# Approximate values from a learned model for known or invented materials (not calculations)

According to ML-DFT-r2SCAN, the V_{Bi}^{0} defect in BiMg2ZrO6 in R3 (Bi-rich) has a formation energy E_f of 4.09 eV.
At the ML-r²SCAN+rVV10 level, P63/mmc MoTe2(0001) on Cmc21 Cs2S3(010) (remark: this method failed a lab check) shows an ideal work of separation of 0.28 J m⁻².